# A fitted model's guesses for possibly hypothetical materials (not calculations)

[ML-r²SCAN+rVV10 with HSE06 band edges] BaTe3(001) [P-42_1m] on SrTiO3(100) [Pm-3m]: barrier height for holes going from the film to the substrate = 0.38 eV